Ca4In17GePt13 (C2/m) was studied in ML-r²SCAN, where its predicted band gap equals 0.00 eV.
Within ML-r2SCAN+rVV10, monolayer PtS2 on Pd(110) is found to have a unrelaxed work of separation of 1.86 J/m².
Within ML-r2SCAN+rVV10 with HSE06 band edges, a Ca$_{2}$N contact to ML BiOI (remark: this method failed a lab check) is found to have an electron barrier of -0.73 eV.
Within ML-r2SCAN+U, the (101) facet of strontium orthogermanate (Sr$_{2}$GeO$_{4}$) (#62) is found to have an ionization energy of 4.43 eV.
Fe$_{2}$Sb$_{3}$AsSe$_{4}$(01$\bar{1}$5) surface (#166) was studied in ML-r2SCAN+rVV10, where its work function equals 4.59 eV.
Within ML-r2SCAN+rVV10, amorphous (In$_{2}$O$_{3}$)$_{0.391}$(ZnO)$_{0.436}$(Ga$_{2}$O$_{3}$)$_{0.113}$(WO$_{3}$)$_{0.06}$ (remark: a learned potential made the glass) is found to have a formation energy of -1.79 eV/atom.
A dilute Ta dopant in fcc indium was studied in ML-r²SCAN, where its heat of solution from its element equals 1.82 eV.
Hf$_{3}$Si (#63) was studied in ML-r²SCAN, where its energy of formation equals -0.50 eV/atom.
amorphous Cu92P8 oxide was studied in ML-r²SCAN (remark: a learned potential made the glass), where its static dielectric constant equals 12.5.
CaTaN (#129) was studied in ML-r²SCAN, where its bulk modulus equals 97 GPa.
Within ML-r2SCAN+rVV10, amorphous Sr89Mg11 oxynitride with 12% N (remark: a learned potential made the glass) is found to have a Young's modulus of 54 GPa.
The (11-21) surface of Nb6CoAs2 (P-62m) was studied in ML-r²SCAN, where its work function equals 4.06 eV.
the Al(Ir) alloy at 500 K was studied in ML-r²SCAN, where its free energy of segregation to grain boundaries equals -0.63 eV.
the junction between In$_{0.875}$Ga$_{0.125}$As$_{0.8125}$Sb$_{0.1875}$ and In$_{0.0625}$Al$_{0.9375}$Sb grown on InAs(001) was studied in ML-HSE06 + SOC (remark: this method failed a lab check), where its hole barrier from the first layer into the second equals -0.08 eV.
Within ML-HSE06 + SOC, the junction between In$_{0.1875}$Ga$_{0.8125}$As$_{0.5625}$P$_{0.4375}$ and GaAs grown on InP(001) (remark: this method failed a lab check) is found to have an electron barrier from the first layer into the second of -0.09 eV.
Within ML-r²SCAN, the (101) surface of ErCuSe2 (Pnma) is found to have a surface energy of 0.47 J/m2.
Within ML-r2SCAN+U+rVV10, Bi2O3F3 (Cm) is found to have a hole mass of 4.1 m_e.
Cl at the C position (Cl$_\text{C}$) in C$_{6}$H$_{6}$BrNO$_{2}$ (#14) was studied in ML-HSE06 (remark: further charges may be stable), where its transition level above valence band (0/-1) equals 2.50 eV.
Ti13Zn2 (P-1) was studied in ML-r²SCAN, where its shear modulus equals 46.8 GPa.
Within ML-r²SCAN, amorphous Sb58Mg29La13 oxynitride with 14% N (remark: a learned potential made the glass) is found to have a predicted gap with tail states of 2.51 eV.
Within ML-r2SCAN+rVV10, a film of orthorhombic NiGe (001) on trigonal AgScSe$_{2}$ (10$\bar{1}$0) (remark: this method failed a lab check) is found to have a work of separation of 1.23 J/m².
Within ML-r²SCAN, amorphous (Al$_{2}$O$_{3}$)$_{0.476}$(ZnO)$_{0.413}$(P$_{2}$O$_{5}$)$_{0.111}$ (remark: a learned potential made the glass) is found to have a static dielectric constant of 8.3.
Ac$_{2}$MgNiO$_{6}$ (#148) was studied in ML-HSE06, where its predicted band gap equals 2.75 eV.
Within ML-HSE06, amorphous (Al$_{2}$O$_{3}$)$_{0.549}$(Ta$_{2}$O$_{5}$)$_{0.221}$(GeO$_{2}$)$_{0.177}$(TiO$_{2}$)$_{0.053}$ (remark: a learned potential made the glass) is found to have a predicted gap with tail states of 4.87 eV.